Q: What does ML-HSE06 + spin-orbit coupling give for the Ga₀.₇₅Al₀.₂₅N/In₀.₁₂₅Al₀.₈₁₂₅Ga₀.₀₆₂₅N heterojunction, (0001) orientation, at the in-plane lattice constant of GaN (remark: this method failed a lab check)?
A: The valence band discontinuity ΔEv (positive if higher in Al₀.₂₅Ga₀.₇₅N) is 0.22 eV.

Task: estimate the ML-r²SCAN+rVV10 with HSE06 band edges result for the cubic CaO(100)/rhombohedral CuRhO₂(01-12) heterojunction.
Answer: valence band discontinuity ΔEv (positive if higher in CaO) -1.18 eV

Task: estimate the ML-r²SCAN+rVV10 result for In(101) on Mg-ended KMgF3(001) (cubic perovskite structure) (remark: this method failed a lab check).
Answer: work of separation 0.33 J m⁻²

Q: What does ML-r2SCAN give for a (103)-oriented surface of O1 P2 Zn4 (space group I4/mmm) (from the bulk band edges)?
A: The IP is 4.55 eV.

Task: estimate the ML-r²SCAN with HSE06 band edges result for K-site Li (Li_K) in potassium protactinium tantalum oxide (K₂PaTaO₆) (space group P4mm) (remark: further charges may be stable).
Answer: (-/0) defect level above the top of the valence band 4.27 eV

Q: What does ML-r2SCAN give for the Ca-Cu-Mg compound Ca₂Cu₆Mg₅ (space group I4/mmm)?
A: The resistivity ρ at 300 K is 10.5 μΩ cm.

Task: estimate the ML model of the study of a defect (r²SCAN, against HSE06's band edges) result for N-site C (C_N) in magnesium zinc nitride (Mg₈ZnN₆) (space group P6₃/mcm) (remark: further charges may be stable).
Answer: defect formation enthalpy at mid-gap EF under the growth conditions most favourable to the defect 3.75 eV

Task: estimate the ML-r2SCAN result for the Al-Pt-Mn compound Al₉Pt₆Mn₁₇ (space group Fm-3m).
Answer: enthalpy of formation -0.50 eV/atom

Q: What does ML-r2SCAN give for a pair of Sr_Zn and Zn_Sr antisite defects in Ir1 Po3 Sr6 Zn1 (space group Pm) (charge: 0)?
A: The E_f (close antisite pair) is 1.99 eV.

Q: What does ML-r²SCAN+rVV10 give for hexagonal MoP(10-10) covered by cubic K₃OI(100) (remark: this method failed a lab check)?
A: The work of separation is 1.35 J m⁻².

Task: estimate the ML-r2SCAN result for the Fr-Tl-Pb compound FrTlPb (space group Cm).
Answer: mean linear CTE at 300 K 29.0 ppm/K

Q: What does ML-r²SCAN+rVV10 give for the interface between Pb(001) and TiO2-ended cubic perovskite-type SrTiO₃(001) (remark: this method failed a lab check)?
A: The work of separation is 0.52 J m⁻².

Q: What does ML-r²SCAN+rVV10 give for cubic NdZn(100) covered by cubic ScPt₃(100) (remark: this method failed a lab check)?
A: The work of separation is 4.32 J m⁻².

Task: estimate the ML-HSE06 + spin-orbit coupling result for the In₀.₆₂₅Ga₀.₃₇₅As₀.₅P₀.₅/Ga₀.₃₁₂₅In₀.₆₈₇₅As heterojunction, (110) orientation, at the in-plane lattice constant of Zn₀.₄₃₇₅Mg₀.₅₆₂₅S (remark: this method failed a lab check).
Answer: conduction band discontinuity ΔEc (positive if higher in In₀.₆₈₇₅Ga₀.₃₁₂₅As) -0.30 eV

Task: estimate the ML-DD-RSH-CAM result for Bi-site C (C_Bi) in Bi1 P1 S4 (space group Ibca) (remark: further charges may be stable).
Answer: (0/+) defect level above the top of the valence band 1.27 eV

Task: estimate the ML-r²SCAN+rVV10 result for the Pd(110)/1L WSSe (S side down) contact.
Answer: work of separation without relaxation 1.51 J m⁻²